A fitted model's guesses for real and hypothetical materials (not simulated directly)

- potassium chloride (100) [Fm-3m]/barium titanate (100) [P4mm] junction: ML-r2SCAN+rVV10 with HSE06 band edges band offset VBM(film) − VBM(substrate) -0.4 eV
- Mg2ZnP2 (space group C2/m), at 300 K: ML-r2SCAN meta-GGA isotopically pure lattice thermal conductivity 1.7 W/(m K)
- gallium(III) hydride (space group Cmcm), at 300 K: ML-r2SCAN meta-GGA isotopically pure lattice thermal conductivity 9 W/(m K)
- lanthanum(111) coating on ruthenium dioxide (110): ML-r2SCAN+rVV10 (remark: this method failed a lab check) ideal work of separation 4.7 J m-2
- Ca2V(BO3)2 (space group C2/m): ML-r2SCAN+U (remark: without LO-TO splitting) top zone-centre optical mode 1289 cm^-1
- osmium(0001) coating on lanthanum oxide (0001): ML-r2SCAN+rVV10 (remark: this method failed a lab check) ideal work of separation 1.3 J m-2
- amorphous magnesium scandium oxynitride (Mg0.58Sc0.42O0.91N0.2): ML-HSE06 hybrid DFT (remark: a learned potential made the glass) predicted band gap (tail states included) 3.6 eV
- disodium selenide (space group P-3m1): ML-r2SCAN meta-GGA predicted band-gap energy 2.4 eV
- Fe3AuSi3 (space group C2/m), neutral Si vacancy, Si-rich: ML-r2SCAN meta-GGA defect formation energy 1.2 eV
- P42/mnm TiO2(100) on Pbcm TlF(100): ML-r2SCAN+rVV10 (remark: this method failed a lab check) ideal work of separation 0.3 J m-2
- strontium hexahydroxocuprate(II) (space group P2_1/c), temperature: 300: ML-r2SCAN meta-GGA r2SCAN-BTE orientationally averaged lattice thermal conductivity at 300 K in the isotopically pure limit 2.1 W/(m K)
- InGaSb2(001) [P-4m2] [zincblende (100)] covered by molybdenum monoboride (001) [I4_1/amd]: ML-r2SCAN+rVV10 with HSE06 band edges (remark: this method failed a lab check) Schottky barrier height for electrons 0.1 eV
- RaInIO6 (space group P312): ML-r2SCAN meta-GGA enthalpy of formation -1.5 eV/atom
- Sr2BiAlO6 (space group Fm-3m), C-on-Al substitution: ML-HSE06 hybrid DFT (remark: further charges may be stable) (-1/0) acceptor level above the valence band 2.3 eV
- (110) CuPtSbS2 surface (space group Cmc2_1): ML-RPBE H adsorption energy (RPBE) 0.0 eV
- (10-14) Ca2Y3Sn2 surface (space group R-3m): ML-RPBE H adsorption energy (RPBE) -0.9 eV
- Sb3Tl gate electrode on amorphous alumina, with 2 O/nm² at the interface: ML-r2SCAN meta-GGA (remark: a learned potential made the glass; this method failed a lab check) effective work function of the metal on the dielectric 4.7 eV
- LiTaSeO6 (space group P-1): ML-r2SCAN meta-GGA electronic dielectric permittivity εel (r2SCAN meta-GGA) 4.0
- strontium selenate (space group Pbcn), O self-interstitial: ML-r2SCAN with HSE06 band edges (remark: further charges may be stable) (0/+1) donor level above the valence band 1.9 eV
- Ti2Ni2Cr (space group C2/m): ML-DFT (PBEsol) predicted band-gap energy 0.0 eV
- (112) NbTaN2 surface (space group Pnma): ML-r2SCAN+rVV10 work function φ 4.2 eV
- In0.625Ga0.375As/Hg0.0625Mg0.9375S, (001) orientation, at the in-plane lattice constant of GaAs: ML-HSE06 with spin–orbit coupling (remark: this method failed a lab check) band offset CBM(second layer) − CBM(first layer) 0.8 eV
- bilayer YTe2Se: ML-r2SCAN+rVV10 (remark: this method failed a lab check) W_sep 0.39 J m-2
- CaBi2O4 (space group C2/c), interstitial Cu, in the growth that favours it most: ML-r2SCAN with HSE06 band edges (remark: further charges may be stable) ΔHf (EF = E_VBM + Eg/2) 0.9 eV
- amorphous aluminum tellurium oxynitride (Al0.75Te0.25O1.142N0.322): ML-r2SCAN with HSE06's shift (remark: a learned potential made the glass; this method failed a lab check) predicted Tauc gap 3.7 eV
- MnPt2(PO4)3 (space group Pm): ML-r2SCAN+U enthalpy of formation -1.8 eV/atom
- HoRh2As2 (space group I4/mmm), (001) surface: ML-r2SCAN meta-GGA work function φ 2.9 eV
- amorphous Si65Nb35 oxynitride with 8% N: ML-r2SCAN+rVV10 (remark: a learned potential made the glass) elastic modulus (E) 68 GPa
- Bi in Pt at 500 K: ML-r2SCAN meta-GGA grain boundary segregation free energy -0.7 eV
- amorphous niobium silicon oxynitride (Nb0.71Si0.29O0.447N1.272): ML-r2SCAN with HSE06's shift (remark: a learned potential made the glass; this method failed a lab check) predicted Tauc gap 2.8 eV
- Sr2Y4Bi3N2 (space group I4/mmm): ML-r2SCAN+rVV10 plasma frequency ωp 1.9 eV
- CaAu4In3 (space group P4/mmm): ML-r2SCAN meta-GGA shear modulus μ 15 GPa